Machine-learning estimates, not calculations

{"compound": "NiAl(110)/TiSi-terminated Ti5Si3(0001) (Mn5Si3 type)", "method": "ML-r²SCAN+rVV10", "remark": "this method has passed no lab check, and failed one on pairs that react", "ideal work of separation [J m⁻²]": 2.8}
{"compound": "Rh(111) with a Nb3B4(001) overlayer", "method": "ML-r²SCAN+rVV10", "ideal work of separation [J m⁻²]": 5.3}